# Approximate values from a learned model for materials that may not exist

* amorphous Ni₀.₄₄Fe₀.₃₉Bi₀.₀₈B₀.₀₉: ML-r2SCAN (remark: a learned potential made the glass; the modulus is about 15% above a fully relaxed glass's) Young's modulus 107 GPa
* La7YCl21F3 (P21): ML-r2SCAN electronic permittivity 3.46
* amorphous Si61P25Zn14 oxide: ML-r2SCAN+rVV10 (remark: a learned potential made the glass) density 2.54 g/cm³
* Ag2MgIn4Te4Se4 (P-42m), N on Te's site, in the growth that favours it most: ML-r2SCAN+rVV10 with HSE06 band edges (remark: further charges may be stable) formation energy with Fermi level in mid gap 3.20 eV
* monoclinic Ba₂NdAsO₆ (No. 14), at T = 300 K: ML-r2SCAN isotopically pure lattice thermal conductivity 1.99 W/(m K)
* MgB2C16 (Cmmm): ML-r2SCAN bulk modulus 139 GPa
* Li5IrSn2 (P-4m2): ML-r2SCAN plasma frequency 4.97 eV
* monoclinic BeGe₂ (No. 15), interstitial Be diffusion, ion charge: 2, path: the easiest: ML-r2SCAN on a learned potential's paths migration barrier 0.29 eV
* orthorhombic WO₃ (100) (No. 62): ML-r2SCAN+rVV10 ionization potential 8.61 eV
* triclinic AgNi₃F₇ (No. 2): ML-r2SCAN shear modulus 30.7 GPa
* amorphous SiO₂/HfO₂ with a mixed-oxide dipole layer (75% Ca, 25% Eu): ML-r2SCAN (remark: a learned potential made the glass; this method failed a lab check; the HfO2 is largely crystalline) threshold shift -0.768 V
* amorphous Zn₀.₅Ga₀.₂₅Ge₀.₂Mg₀.₀₅O₁.₃₂₅: ML-r2SCAN+rVV10 (remark: a learned potential made the glass) formation energy -1.79 eV/atom
* orthorhombic VCoNi (No. 38): ML-r2SCAN plasma frequency 2.36 eV
* monoclinic Sr₄Ta₂₅O₄₀ (No. 10): ML-r2SCAN formation energy -2.72 eV per atom
* orthorhombic Cs₂MgAuAs (No. 63), temperature: 300: ML-r2SCAN mean lattice thermal conductivity with one isotope of each element at 300 K by the Boltzmann equation in r2SCAN 0.56 W/(m K)
* 1L-ZrSe₃ contacted by 1T-TaS₂: ML-r2SCAN+rVV10 with HSE06 band edges (remark: this method failed a lab check) electron barrier 0.64 eV